{"compound": "Ba4Zn3Sn", "space_group": "Pmm2", "method": "ML-r²SCAN", "interband imaginary permittivity ε″ at 1 eV": 22.2}